A fitted model's guesses for possibly hypothetical materials:

| Formula | Space group | Method | Result |
|---|---|---|---|
| CsRbNaInF₆ | R3 | ML-HSE06 hybrid DFT | high-frequency dielectric constant ε∞ 2.09 |
| C₆H₈N₁₂Zn | P-1 | ML-HSE06 hybrid DFT | high-frequency dielectric constant ε∞ 2.74 |
| Si₂₀S₃₉ | P1 | ML-r2SCAN meta-GGA | high-frequency dielectric constant ε∞ (r2SCAN) 4.56 |
| La₂ZnO₄ | P4mm | ML-HSE06 hybrid DFT | high-frequency dielectric constant ε∞ 4.12 |
| KTcSe4 | I41/a | ML-HSE06 hybrid DFT | high-frequency dielectric constant ε∞ 6.97 |
| ZrRuSe | F-43m | ML-r2SCAN meta-GGA | high-frequency dielectric constant ε∞ (r2SCAN) 17.1 |
| Bi2S3 | Fd-3m | ML-r2SCAN meta-GGA | high-frequency dielectric constant ε∞ (r2SCAN) 10.9 |
| chalcopyrite ZnSiSb₂ | - | ML-HSEsol | high-frequency dielectric constant ε∞ 13.2 |
| ZnH2 | Imm2 | ML-r²SCAN and r²SCAN+rVV10 | high-frequency dielectric constant ε∞ 3.98 |
| BaZnSnSe₄ | I-4 | ML-r2SCAN meta-GGA | high-frequency dielectric constant ε∞ (r2SCAN) 6.00 |
| Ba₃SrSi₈O₈N₈ | P1 | ML-HSE06 hybrid DFT | high-frequency dielectric constant ε∞ 3.32 |
| Li₂Ca₃SnSeO₁₂ | C2/c | ML-PBE0 | high-frequency dielectric constant ε∞ 3.09 |
| Mg₂InIrO₆ | R3 | ML-r2SCAN meta-GGA | high-frequency dielectric constant ε∞ (r2SCAN) 8.1 |
| In4GeS4 | Pa-3 | ML-HSEsol | high-frequency dielectric constant ε∞ 7.13 |
| EuClBr | Pnma | ML-r²SCAN+rVV10 and HSE06 | high-frequency dielectric constant ε∞ 3.65 |
| NaTaO2F2 | P21/c | ML-HSE06 hybrid DFT | high-frequency dielectric constant ε∞ 2.85 |
| NaBaP₃O₉ | P-1 | ML-r2SCAN meta-GGA | high-frequency dielectric constant ε∞ 2.48 |
| NaLa8TaCu7O22 | I-4 | ML-r²SCANh | high-frequency dielectric constant ε∞ 4.90 |
| Ba₂SrRhO₆ | C2/m | ML-r2SCAN meta-GGA | high-frequency dielectric constant ε∞ (r2SCAN) 7.29 |
| Rb4Te5At3Pd2 | Pbca | ML-r2SCAN meta-GGA | high-frequency dielectric constant ε∞ (r2SCAN) 7.95 |
| CsRbYInO₄ | R-3m | ML-r2SCAN meta-GGA | high-frequency dielectric constant ε∞ 3.77 |
| BaGaCoO4 | C2 | ML-r2SCAN meta-GGA | high-frequency dielectric constant ε∞ (r2SCAN) 4.11 |
| FrK₂As | Fm-3m | ML-r²SCAN and r²SCAN+rVV10 | high-frequency dielectric constant ε∞ 6.71 |
| V2Mo3O14 | P21/m | ML-r2SCAN meta-GGA | high-frequency dielectric constant ε∞ (r2SCAN) 5.61 |
| YBi3S6 | P21/m | ML-r²SCAN and r²SCAN+rVV10 | high-frequency dielectric constant ε∞ 9.6 |
| C₁₂H₁₂N₂O₄ | Cc | ML-PBE0 | high-frequency dielectric constant ε∞ 2.74 |
| ZnPtMoO6 | P-421m | ML-r²SCANh | high-frequency dielectric constant ε∞ 7.02 |
| Sr₂YInSe₅ | Cmcm | ML-HSE06 hybrid DFT | high-frequency dielectric constant ε∞ 6.02 |
| YbPuCo₆P₃Cl₃O₁₆ | P-1 | ML-HSE06 hybrid DFT | high-frequency dielectric constant ε∞ 3.31 |
| NaTe₂AuS₆ | C2/c | ML-r2SCAN meta-GGA | high-frequency dielectric constant ε∞ (r2SCAN) 7.63 |
| Fe2SeS | P4mm | ML-HSE06 hybrid DFT | high-frequency dielectric constant ε∞ 9.4 |
| LaReO₅ | I-4 | ML-PBE0 | high-frequency dielectric constant ε∞ 3.07 |